orthorhombic LaNb2O6F in Pmm2, #25 was studied in ML-DFT (r2SCAN), where its mean electron mass equals 0.9 m_e.
crystalline Pt3WN4 on amorphous ZrO2 with 4.5 O/nm² between them was studied in ML-DFT (r2SCAN) (remark: a learned potential made the glass; this method failed a lab check), where its effective work function equals 5.0 eV.
Within ML-DD-RSH-CAM, N on Al's site in GaAlSb2 in P-1 (remark: further charges may be stable) is found to have a transition level above valence band (+1/0) of 0.2 eV.
the InAlP (In content 56.25%)–In0.6875Al0.3125As0.4375P0.5625 heterointerface grown on InP(001) was studied in ML-HSE06 + SOC (remark: this method failed a lab check), where its hole barrier from the first layer into the second equals -0.2 eV.
Rb3NaIrO4 in C2/c was studied in ML-PBEsol+U, where its static permittivity equals 10.
Within ML-DFT (r2SCAN), SnIr2In in P4/mmm is found to have a predicted band gap of 0.0 eV.
Within ML-r2SCAN+rVV10 with HSE06 band edges, an osmium (0001) contact to 1L-phosphorene (remark: this method failed a lab check) is found to have an electron barrier of 0.4 eV.
Ti0.9Ta0.1S2.05 on a 1L-MoSe2 substrate was studied in ML-r2SCAN with hybrid band edges (remark: a learned potential made the glass; this method failed a lab check), where its electron barrier equals 0.2 eV.
amorphous SiTeS (atomic ratio Si:Te:S = 43:29:28) was studied in ML-r2SCAN+rVV10 (remark: a learned potential made the glass), where its Young's modulus equals 23 GPa.
Within ML-DFT-PBEsol, VWMo in I4mm is found to have a predicted band gap of 0.0 eV.
amorphous CuNbSiB (atomic ratio Cu:Nb:Si:B = 57:14:16:13) was studied in ML-DFT (r2SCAN) (remark: a learned potential made the glass), where its formation energy equals 0.0 eV/atom.
Within ML-r2SCAN+rVV10, an iridium (001)/rock salt-type titanium carbide (001) stack (remark: this method failed a lab check) is found to have a work of separation of 4.1 J/m².
Within ML-r2SCAN+rVV10, Fd-3m SrPd2(100) on P63/mmc GaS(0001) (remark: this method failed a lab check) is found to have a work of separation of 0.8 J/m².
Within ML-DFT (r2SCAN), a crystalline zirconium carbide gate electrode on alumina (remark: a learned potential made the glass; this method failed a lab check) is found to have an effective work function of 4.3 eV.
Within an ML model of the study of adsorption in HSE06 (starting from r2SCAN's structures), a hexagonal ScVC2(11-26) slab in P-6m2, #187 is found to have an adsorption energy of H2O by HSE06 of -1.0 eV.
rhombohedral GaSiAs3Ru2Se3 in R3, #146 was studied in ML-r2SCAN+rVV10, where its hole mass equals 0.9 m_e.
MnSe2O5 in Pbcn was studied in ML-r2SCAN+U and HSE06, where its static permittivity equals 9.
Within ML-r2SCAN+rVV10, a cubic Sr28IrO24(100) slab in Pm-3m, #221 is found to have a surface energy of 0.6 J/m2.
an arsenic (01-12) contact to 1L-HfS2 was studied in ML-r2SCAN+rVV10, where its unrelaxed work of separation equals 0.3 J/m².
Y2GeSb in Cmcm was studied in ML-r2SCAN+rVV10, where its shear modulus equals 44 GPa.
Within ML-r2SCAN+rVV10, Cd(0001) on Si3N4(0001) (β-silicon nitride structure) (remark: this method failed a lab check) is found to have a work of separation of 0.8 J/m².
Within ML-hybrid DFT (HSE06), Tl2SrTe2 in P-3m1 is found to have a predicted band gap of 1.5 eV.
cubic Y4TiGa12 in Im-3m, #229 was studied in ML-DFT (r2SCAN), where its bulk modulus equals 84 GPa.
a zirconium silicon telluride contact to 1L-BiOBr was studied in ML-r2SCAN+rVV10 with HSE06 band edges (remark: this method failed a lab check), where its electron barrier equals 0.0 eV.